Machine-learning estimates, not calculations

ML-estimated HSE06 run on rutile SnO2, La on the Sn sublattice and the H_i defect side by side finished: binding energy of the neutral pair = 2.91 eV
surrogate HSE06 run on rock-salt MgO, Ge_Mg-Sb_Mg complex finished: pair binding energy (Ge_Mg(-2) + Sb_Mg(-1) → Ge_Mg–Sb_Mg(-3)) = 0.54 eV
ML-estimated HSE06 run on monoclinic HfO2 (P21/c), Ti on the Hf site paired with a Cu atom at an interstitial site finished: stabilization energy of the pair in Ti_Hf(0) + Cu_i(+1) → Ti_Hf–Cu_i(+1) = 0.41 eV
ML-predicted HSE06 run on α-Al2O3 (R-3c), Sr on Al's site next to interstitial O finished: equilibrium binding energy at the conduction band's bottom = -0.03 eV
surrogate HSE06 run on zinc-blende GaSb (F-43m), Ca_Ga-Cl_Sb pair finished: association energy for Ca_Ga(-1) + Cl_Sb(+1) → Ca_Ga–Cl_Sb(0) = 1.06 eV
ML-estimated HSE06 run on Cu2O (Pn-3m), substitutional chlorine on the oxygen sublattice next to chlorine replacing an oxygen atom finished: energy gain upon Cl_O(-1) + Cl_O(+1) → Cl_O–Cl_O(0) = 0.42 eV
ML-HSE06 run on CuAu-I ordered InGaAs2 (P-4m2), Si occupying one Ga site paired with an extra Co atom between lattice sites at nearest-neighbour distance, an ordered alloy finished: binding energy (positive if they attract) (between neutral defects) = -0.34 eV
ML-HSE06 run on alpha-quartz SiO2, K_i-Li_i pair finished: binding energy (Fermi level at mid-gap) = -1.02 eV
surrogate HSE06 run on zinc-blende InP, germanium substituting for indium beside a Ga_P substitution finished: binding energy at E_F = mid-gap = 0.74 eV
ML-predicted HSE06 run on germanium, 1NN complex of Te on the Ge sublattice with one Bi atom in place of a host Ge atom finished: neutral binding energy = 0.33 eV
ML-predicted HSE06 run on wurtzite GaN, Cu substituting for Ga next to a single La atom replacing Ga finished: binding energy of the complex formed via Cu_Ga(-2) + La_Ga(0) → Cu_Ga–La_Ga(-2) = 0.22 eV
ML-predicted HSE06 run on wurtzite ZnO, missing oxygen atom next to a lithium interstitial finished: association energy for v_O(+2) + Li_i(+1) → v_O–Li_i(+3) = -0.88 eV
ML-estimated HSE06 run on β-Si3N4, S occupying one N site paired with the H_i defect at nearest-neighbour distance finished: binding energy (positive if they attract) (Fermi level at mid-gap) = 0.62 eV
estimated HSE06 run on 3C-SiC, Be_Si-F_i complex finished: complex binding energy, Be_Si(0) + F_i(+1) → Be_Si–F_i(+1) = 2.27 eV
ML-HSE06 run on zinc-blende AlAs (F-43m), Be on Al's site next to Hf on Al's site finished: stabilization energy of the pair in Be_Al(-1) + Hf_Al(+1) → Be_Al–Hf_Al(0) = 0.42 eV
ML-HSE06 run on silicon, nearest-neighbor pair of a Na_i interstitial and a vacant Si site finished: equilibrium binding energy at the conduction band's bottom = 1.46 eV
ML-predicted HSE06 run on bulk 2H-WSe2, Cl on Se's site next to interstitial Li finished: binding energy evaluated at mid-gap = -0.38 eV
ML-HSE06 run on HfZrO4 (Pc), V_Hf defect and an extra N atom between lattice sites on neighbouring sites, an ordered alloy finished: binding energy (positive if they attract) (v_Hf(-4) + N_i(+1) → v_Hf–N_i(-3)) = 2.51 eV
surrogate HSE06 run on zinc-blende GaAs, 1NN complex of a single Ga atom replacing As with a single Cr interstitial finished: reaction energy gain for Ga_As(-1) + Cr_i(+1) → Ga_As–Cr_i(0) = 1.49 eV
ML-predicted HSE06 run on monoclinic ZrO2, Fe on Zr's site next to Nb on Zr's site finished: energy gain upon Fe_Zr(-2) + Nb_Zr(+1) → Fe_Zr–Nb_Zr(-1) = 0.56 eV
ML-HSE06 run on crystalline InGaZnO4, with Ga and Zn ordered in rows, complex of Li occupying one Ga site and substitutional La on the Ga site at nearest-neighbour separation finished: binding energy (positive if they attract) (La_Ga(0) + Li_Ga(0) → La_Ga–Li_Ga(0)) = 0.84 eV
estimated HSE06 run on bixbyite In2O3, Mg in place of one In atom beside an Ag atom occupying an In site finished: equilibrium binding energy at mid-gap = 0.45 eV
estimated HSE06 run on β-Ga2O3, complex of one Li atom in place of a host Ga atom and Y at a site normally held by Ga at nearest-neighbour separation finished: complex binding energy for total charge -2 = 0.2 eV
surrogate HSE06 run on sinoite (Si2N2O), F_O substitution next to hafnium replacing a silicon atom finished: energy lowering upon pairing, F_O(-1) + Hf_Si(-2) → F_O–Hf_Si(-3) = 0.35 eV